Surrogate-model predictions

Compound	Method	Remark	Result
I-42d AgAlS2 (110) covered by P-3m1 SrZn2P2 (10-11)	surrogate r2SCAN+rVV10	-	ideal work of separation (W_sep) 0.5 J/m2
R-3m Bi (0001) covered by Fm-3m YB12 (111)	surrogate r2SCAN+rVV10	-	ideal work of separation (W_sep) 1.1 J/m2
Al (001)/SiC (110) (zinc blende structure) interface	surrogate r2SCAN+rVV10	this method failed its lab check	separation work 2.6 J/m2
Pbcn Rh2O3 (100) covered by F-43m ZnS (100)	surrogate r2SCAN+rVV10	-	ideal work of separation (W_sep) 1.9 J/m2
Fm-3m Pt (111) covered by Fm-3m Ag (110)	surrogate r2SCAN+rVV10	-	ideal work of separation (W_sep) 2.8 J/m2
F-43m CdS (110) covered by Fd-3m Bi2Ir2O7 (110)	surrogate r2SCAN+rVV10	this method failed a lab check: work of separation	ideal work of separation (W_sep) 1.2 J/m2
P-31m CdAs2O6 (10-10) covered by Pm-3m LaCd (100)	surrogate r2SCAN+rVV10	this method failed a lab check: work of separation	ideal work of separation (W_sep) 5 J/m2
Fm-3m Li2O(111) on P-3m1 CaO2H2(0001)	surrogate r2SCAN+rVV10	-	ideal work of separation (W_sep) 0.6 J/m2
R-3m CuCrO2 (01-12) covered by Pbam Ca2SnO4 (111)	surrogate r2SCAN+rVV10	-	ideal work of separation (W_sep) 1.4 J/m2
P63/mmc Mg(0001) on Pnma NdRhO3(100)	surrogate r2SCAN+rVV10	this method failed a lab check: work of separation	ideal work of separation (W_sep) 3.1 J/m2
Immm Ti3B4 (001) covered by Fm-3m Ca (110)	surrogate r2SCAN+rVV10	-	ideal work of separation (W_sep) 1.3 J/m2
F-43m GaN (100) covered by Fm-3m NbN (100)	surrogate r2SCAN+rVV10	this method failed a lab check: work of separation	ideal work of separation (W_sep) 4 J/m2
Im-3m Ra (110) covered by Pm-3m VTc (100)	surrogate r2SCAN+rVV10	-	ideal work of separation (W_sep) 1.8 J/m2
F-43m AlP (111)A covered by P213 ZrOS (100)	surrogate r2SCAN+rVV10	-	ideal work of separation (W_sep) 1.7 J/m2
CuAu (101)/LaB6 (111) (calcium hexaboride type) interface	surrogate r2SCAN+rVV10	this method has passed no lab check, and failed one on pairs that react	separation work 1.6 J/m2
Ibam Ti6Ge5(010) on I41/a CaWO4(001)	surrogate r2SCAN+rVV10	this method failed a lab check: work of separation	ideal work of separation (W_sep) 1.2 J/m2